Estimated by a model fitted to DFT

- AgI(110)/ScTaO4(110) junction: surrogate r²SCAN+rVV10 work of separation 0.28 J/m²
- R-3m RbLaO2(0001) on P21/c ZrO2(110): surrogate r²SCAN+rVV10 work of separation 0.24 J/m²
- NbAs(101)/VB(111) junction: surrogate r²SCAN+rVV10 work of separation 3.49 J/m²
- bcc W(110)/Ga2AsP(100) [zincblende (110)] junction: surrogate r²SCAN+rVV10 (remark: this method failed a lab check: work of separation) work of separation 3.02 J/m²
- MgB7(011)/Ba2PbO4(110) junction: surrogate r²SCAN+rVV10 work of separation 2.87 J/m²
- V3Si(100)/K3OI(100) junction: surrogate r²SCAN+rVV10 (remark: this method failed a lab check: work of separation) work of separation 1.98 J/m²
- LaMg(110)/CaZrO3(010) junction: surrogate r²SCAN+rVV10 (remark: this method failed a lab check: work of separation) work of separation 1.4 J/m²
- TaSb2(10-1)/Pt2Si(101) junction: surrogate r²SCAN+rVV10 work of separation 1.5 J/m²
- cubic GeTe(111)/hexagonal MoS2(0001) junction: surrogate r²SCAN+rVV10 work of separation 0.32 J/m²
- Pt(111)/Ti3AlC(100) junction: surrogate r²SCAN+rVV10 work of separation 5.33 J/m²
- Os(0001) in contact with Al-terminated Ta2AlC(0001): surrogate r²SCAN+rVV10 (remark: this method has passed no lab check, and failed one on pairs that react) work of separation 4.55 J/m²
- Bi2Ru2O7(111)/YGa2(0001) junction: surrogate r²SCAN+rVV10 work of separation 4.58 J/m²